Task: estimate the ML-r²SCAN+rVV10 result for Cs₂H₄O₆Te (P-1).
Answer: mean electron mass 0.6 electron masses

Q: What does ML-r²SCAN+rVV10 give for H₁₉N₂₁Sn (R-3c)?
A: The mean electron mass is 2.6 electron masses.

Task: estimate the ML-r²SCAN+rVV10 result for Y2S3Cl9 (Aem2).
Answer: mean electron mass 9 electron masses

Task: estimate the ML-r2SCAN result for Ba2TiO4 (P21/m).
Answer: mean electron mass 0.7 electron masses

Task: estimate the ML-r²SCAN+rVV10 result for C17H16O4S (Cc).
Answer: mean electron mass 9 electron masses

Q: What does ML-r²SCAN+rVV10 give for At₅GaMg (C222₁)?
A: The mean electron mass is 0.3 electron masses.

Q: What does ML-r2SCAN give for proustite (silver thioarsenite)?
A: The mean electron mass is 0.5 electron masses.

Q: What does ML-r²SCAN+U+rVV10 give for Br₂H₆MoZr (F222)?
A: The mean electron mass is 1.4 electron masses.

Task: estimate the ML-r²SCAN+rVV10 result for C₁₆H₁₀FNOTe (P-1).
Answer: mean electron mass 5 electron masses

Task: estimate the ML-r²SCAN+U+rVV10 result for Cl₉Co₂MnRb₂ (C2/c).
Answer: mean electron mass 9 electron masses

Q: What does ML-r2SCAN give for zinc hexafluorostannate (ZnSnF₆) (P-31c)?
A: The mean electron mass is 0.5 electron masses.

Q: What does ML-r²SCAN+rVV10 give for Ba₂OS₃Sn (C2/m)?
A: The mean electron mass is 0.5 electron masses.

Q: What does ML-r²SCAN+rVV10 give for C₆H₁₂Cl₂PbTe₂ (Cmc2₁)?
A: The mean electron mass is 0.7 electron masses.

Task: estimate the ML-r²SCAN+rVV10 result for As₃Br₈F₄PZn₁₂ (P2₁).
Answer: mean electron mass 0.27 electron masses

Task: estimate the ML-r²SCAN+rVV10 result for Mg₃O₈Ta₂ (P2₁2₁2).
Answer: mean electron mass 4 electron masses

Q: What does ML-r2SCAN give for BaSr(CO3)2 (C2/c)?
A: The mean electron mass is 1.1 electron masses.